Learned estimates of DFT results for materials that may not exist (not first-principles results).

Q: What does ML-DFT-r2SCAN give for Ir₄RbP₃ (space group P4/mmm)?
A: The interband imaginary permittivity ε″ at 0.75 eV is 12.3.

Task: estimate the ML-DFT-r2SCAN result for Y2Zn4Fe3Ni9Pd4 (space group P-4m2).
Answer: interband imaginary permittivity ε″ at 0.75 eV 50.3

Q: What does ML-DFT-r2SCAN give for Pt₂Ni₄W₃ (space group C2/m)?
A: The interband imaginary permittivity ε″ at 0.75 eV is 56.

Q: What does ML-DFT-r2SCAN give for Ir₅Zn₂Al₄Ce₅Sr (space group P4/mmm)?
A: The interband imaginary permittivity ε″ at 0.75 eV is 41.0.

Task: estimate the ML-r2SCAN+rVV10 result for Ti2CTe2 (space group P-3m1).
Answer: interband imaginary permittivity ε″ at 0.75 eV 21.0

Q: What does ML-DFT-r2SCAN give for Co₂BaGeC (space group Pmmm)?
A: The interband imaginary permittivity ε″ at 0.75 eV is 25.1.

Q: What does ML-DFT-r2SCAN give for MoAgRh₆ (space group C2/m)?
A: The interband imaginary permittivity ε″ at 0.75 eV is 124.

Q: What does ML-DFT-r2SCAN give for NiSr₃ (space group P6₃/mmc)?
A: The interband imaginary permittivity ε″ at 0.75 eV is 39.4.

Task: estimate the ML-DFT-r2SCAN result for Zn₁₂MnNi₆ (space group R3̄).
Answer: interband imaginary permittivity ε″ at 0.75 eV 44.7

Task: estimate the ML-DFT-r2SCAN result for LaAg₂ (space group Fd3̄m).
Answer: interband imaginary permittivity ε″ at 0.75 eV 53

Q: What does ML-r2SCAN+rVV10 give for Co₂CuS₄ (space group Fd3̄m)?
A: The interband imaginary permittivity ε″ at 0.75 eV is 9.2.

Task: estimate the ML-DFT-r2SCAN result for Ag₄Ho₃P₄ (space group Immm).
Answer: interband imaginary permittivity ε″ at 0.75 eV 10.4

Q: What does ML-DFT-r2SCAN give for La2SiPd4Au3 (space group I41/amd)?
A: The interband imaginary permittivity ε″ at 0.75 eV is 45.4.

Task: estimate the ML-DFT-r2SCAN result for CuPTa (space group Pnma).
Answer: interband imaginary permittivity ε″ at 0.75 eV 27.9

Q: What does ML-DFT-r2SCAN give for Al₂CuRh₄Ni (space group P4/mmm)?
A: The interband imaginary permittivity ε″ at 0.75 eV is 33.8.

Q: What does ML-DFT-r2SCAN give for AgMg₂La₃ (space group P3̄m1)?
A: The interband imaginary permittivity ε″ at 0.75 eV is 36.1.

Task: estimate the ML-DFT-r2SCAN result for Rh₂Pd₄Sc₃ (space group P3̄m1).
Answer: interband imaginary permittivity ε″ at 0.75 eV 42.6

Task: estimate the ML-DFT-r2SCAN result for Au₂CaSr₂ (space group P4/mbm).
Answer: interband imaginary permittivity ε″ at 0.75 eV 44.5

Q: What does ML-DFT-r2SCAN give for SnAlMn₄Ge (space group Cm)?
A: The interband imaginary permittivity ε″ at 0.75 eV is 45.7.

Q: What does ML-DFT-r2SCAN give for Ga₂Au₃Sr₂ (space group Cmcm)?
A: The interband imaginary permittivity ε″ at 0.75 eV is 51.

Q: What does ML-DFT-r2SCAN give for ZnNb₃Ti₂ (space group Cmmm)?
A: The interband imaginary permittivity ε″ at 0.75 eV is 76.

Q: What does ML-DFT-r2SCAN give for Ga₈In₇YGe₂ (space group P1)?
A: The interband imaginary permittivity ε″ at 0.75 eV is 123.

Q: What does ML-DFT-r2SCAN give for CuLa₂Ge₆ (space group Pmc2₁)?
A: The interband imaginary permittivity ε″ at 0.75 eV is 53.

Task: estimate the ML-DFT-r2SCAN result for CuTc₂Ti₃ (space group P4/mmm).
Answer: interband imaginary permittivity ε″ at 0.75 eV 40.5

Task: estimate the ML-DFT-r2SCAN result for SrTl2GeSi (space group I4mm).
Answer: interband imaginary permittivity ε″ at 0.75 eV 21.8

Q: What does ML-DFT-r2SCAN give for Na₄RbSe₃ (space group P4/mmm)?
A: The interband imaginary permittivity ε″ at 0.75 eV is 1.26.

Q: What does ML-DFT-r2SCAN give for Co₂RhZn₃Y₂La (space group P4/nmm)?
A: The interband imaginary permittivity ε″ at 0.75 eV is 47.5.

Task: estimate the ML-DFT-r2SCAN result for Cu₄Fe₃Ga₇Al₄La₂ (space group R3).
Answer: interband imaginary permittivity ε″ at 0.75 eV 42.9

Task: estimate the ML-DFT-r2SCAN result for Pt₂RhGe₃ (space group R3̄c).
Answer: interband imaginary permittivity ε″ at 0.75 eV 24.6

Task: estimate the ML-DFT-r2SCAN result for Zn₂TcLa₅ (space group I4/mmm).
Answer: interband imaginary permittivity ε″ at 0.75 eV 61

Task: estimate the ML-DFT-r2SCAN result for TlLi (space group Fd3̄m).
Answer: interband imaginary permittivity ε″ at 0.75 eV 55

Task: estimate the ML-DFT-r2SCAN result for ErPt6Au5 (space group Cmmm).
Answer: interband imaginary permittivity ε″ at 0.75 eV 46.2